A fitted model's guesses for materials that may not exist

ML-r²SCAN gives Sc₅Ti₅Al₂Co₃Ru₅ (P4mm) a reflectance (633 nm) of 51 %.